Q: What does an ML model of the study of adsorption in HSE06+D4 (starting from r2SCAN+rVV10's structures) give for Zr$_9$SiTc$_3$Ge$_3$O$_{32}$ (0 0 1) (space group P4/nmm)?
A: The HSE06+D4 adsorption energy of sulfur is 0.28 eV.

Task: estimate the ML model of the study of adsorption in HSE06+D4 (starting from r2SCAN's structures) result for Fe$_3$Pd$_3$Pt$_2$ (1 1 1) (space group C222).
Answer: HSE06+D4 adsorption energy of oxygen -0.10 eV

Task: estimate the ML model of the study of adsorption in HSE06 (starting from r2SCAN+rVV10's structures) result for Ac$_2$MgTiTe$_6$ (0 1 0) (space group P2$_1$/c).
Answer: CO adsorption energy (HSE06) -0.55 eV

Task: estimate the ML-RPBE result for Ti$_3$GeN (0 0 1) (space group Cmcm).
Answer: E$_{ad}$ of S using RPBE -3.31 eV

Q: What does ML-RPBE give for BeIn$_2$SiAs$_4$ (1 0 3) (space group I$\bar{4}$)?
A: The E$_{ad}$ of H using RPBE is -0.05 eV.

Task: estimate the ML model of the study of adsorption in HSE06+D4 (starting from r2SCAN's structures) result for t-HfO$_2$ (1 0 1).
Answer: HSE06+D4 adsorption energy of fluorine 1.09 eV

Task: estimate the ML-RPBE result for the (010) surface of Ga2Te3 (space group Cc).
Answer: CO adsorption energy (RPBE) -0.23 eV

Task: estimate the ML-r2SCAN result for the (114) surface of Zr6MoGa (space group I4/mmm).
Answer: NH$_3$ adsorption energy (r2SCAN) -1.26 eV